Machine-learning estimates for real and hypothetical materials

ML-r²SCAN with HSE06 band edges predicts that a F dopant on a Cu site (F_Cu) in CuCdAlTe3 [Cc, monoclinic] (remark: further charges may be stable) has an E(+/0) - E_VBM of 0.13 eV.